Machine-learning estimates, not calculations

α-Al2O3 (No. 167), Lu–P complex (Lu_Al–P_O) by ML-predicted DFT-HSE06 (remark: shallow levels aren't counted) => (2+/+) thermodynamic transition level above the valence band edge 2.16 eV
HfSiO4 (I41/amd), Ba on Si's site next to N on O's site by ML-predicted DFT-HSE06 (remark: shallow levels aren't counted) => acceptor ionization energy (0/-) 2.68 eV
4H-SiC, Ti–Na complex (Ti_Si–Na_i) by ML-estimated DFT-HSE06 => pair binding energy (positive means attraction) for Fermi energy at the conduction band edge 0.93 eV
zincblende CdTe, Ti–Zr complex (Ti_Cd–Zr_Cd) by surrogate DFT-HSE06 => pair binding energy (positive means attraction) for Fermi energy at mid-gap 0.02 eV
diamond-cubic Ge (Fd-3m), interstitial Ni next to interstitial vanadium (V, which isn't a vacancy) by ML-DFT-HSE06 (remark: shallow levels aren't counted) => (+/0) thermodynamic transition level above the valence band edge 0.58 eV
monoclinic HfO2, Hf–H complex (Hf_O–H_i) by ML-predicted DFT-HSE06 (remark: shallow levels aren't counted) => (-/2-) thermodynamic transition level above the valence band edge 5.28 eV
BeO (P63mc), Pd migration by the interstitial mechanism, wurtzite, charge 0 by ML-predicted DFT-r2SCAN => migration barrier 0.62 eV
wurtzite ZnO (No. 186), Ti–N complex (Ti_Zn–N_i) by ML-estimated DFT-HSE06 (remark: shallow levels aren't counted) => (2+/+) thermodynamic transition level below the conduction band edge 2.2 eV
monoclinic Ga2O3, C–Sc complex (C_O–Sc_Ga) by ML-estimated DFT-HSE06 => pair binding energy (positive means attraction) for C_O (q = +2) + Sc_Ga (q = 0) ⇌ (C_O–Sc_Ga) (q = +2) -0.15 eV
wurtzite AlN, Cl–La complex (Cl_N–La_Al) by surrogate DFT-HSE06 (remark: shallow levels aren't counted) => (2+/+) thermodynamic transition level above the valence band edge 4.63 eV
diamond cubic Si (Fd-3m), Sb on Si's site next to interstitial Li by ML-estimated DFT-HSE06 => pair binding energy (positive means attraction) for Fermi energy at mid-gap -0.4 eV
tetragonal GeO2, W–Cu complex (W_Ge–Cu_i) by estimated DFT-HSE06 => pair binding energy (positive means attraction) for Fermi energy at mid-gap -0.37 eV
monoclinic InGaZnO4 (No. 10), Ca–Zn complex (Ca_Zn–Zn_Ga), ordered alloy by ML-predicted DFT-HSE06 (remark: shallow levels aren't counted) => donor ionization energy (+/0) 2.83 eV
La2O3 (P-3m1), Cd migration by the interstitial mechanism, hexagonal, charge +2 by ML-estimated DFT-r2SCAN => migration barrier 0.81 eV
Cu2O (Pn-3m), Nb on Cu's site next to a vacancy of Cu by ML-estimated DFT-HSE06 (remark: shallow levels aren't counted) => (+/0) thermodynamic transition level above the valence band edge 1.64 eV
alpha-SnO (P4/nmm), interstitial Fe next to interstitial H by ML-estimated DFT-HSE06 => pair binding energy (positive means attraction) for Fermi energy at mid-gap -0.05 eV